- cubic KLa5Sn4 (I-43m, #217): ML-r2SCAN resistivity times mean free path 339 ×10⁻¹⁶ Ω m²